Values estimated by a neural network for real and hypothetical materials (not calculations)

We ran ML-r²SCAN+rVV10 on La2Y4I3Br6 (space group P4bm) (calculated at 300 K) and found that its upper cut-off frequency enclosing 90% of the integrated spectral thermal conductivity κ(ω) is 85 cm⁻¹.